Learned estimates of DFT results for real and hypothetical materials (not first-principles results):

ML-r²SCAN+rVV10 with HSE06 band edges predicts that a VFeSb(110)/AgCu2PS4(010) junction has an E_v(VFeSb) - E_v(AgCu2PS4) of 0.44 eV.
ML-r²SCAN+rVV10 with HSE06 band edges predicts that an Al2Ge2O7(110)/RbTmS2(10-14) junction (remark: 4f levels left out) has an E_v(Al2Ge2O7) - E_v(RbTmS2) of -2.59 eV.
ML-r²SCAN+rVV10 with HSE06 band edges predicts that a KLaO2(0001)/RuGa2(001) junction has an E_v(KLaO2) - E_v(RuGa2) of -0.67 eV.
ML-r²SCAN+rVV10 with HSE06 band edges gives an indium fluoride (10-11)/La3TaO7(110) junction an E_v(InF3) - E_v(La3TaO7) of -3.83 eV.